# Output of a DFT surrogate for materials that may not exist (not first-principles results)

ML-r²SCAN gives the (110) surface of dialuminium titanium pentaoxide (Pnnm, no. 58) an IP of 7.60 eV.